Estimates, from a fitted model

Columns: ML-estimated second-order elastic constant C11 [gigapascals]; ML-estimated volume per atom [Å³/atom]
BiN | 185 17.87
Co0.7Mn0.3 | 199 11.95
CeO6 | 60 15.42
Ti0.9V0.1 | 149 17.20
Fe0.09Ni0.91 | 266 11.00
Si0.89Sn0.11 | 142 21.3
La3Mg2Sb3O14 | 241 12.82
GeSO4 | 58 13.70
HfTe4I6Cl6 | 20.5 35.7
GdSbO4 | 242 13.14
KCl0.76Br0.24 | 39.2 32.3
NiBrCl | 72 22.5
Rb2AgDyCl6 | 44.8 29.6
Cs2KLuCl6 | 42.0 33.5
Tb0.05Y0.95 | 73 33.1
Al2Zn3Si3O12 | 294 9.52
GeZn2 (space group Fm-3m) | 104 17.94
Nb0.2651Hf0.014Mo0.732Co1.989 | 359 12.36
RbZnCl3 | 28.0 28.2
ordered In0.5Al0.5As (space group F-43m) | 100 25.0
ordered ScSb0.75As0.25 | 148 23.8
BaNi4Sb12 | 143 23.7
SbSe | 77 27.4
Co3Ge | 281 11.36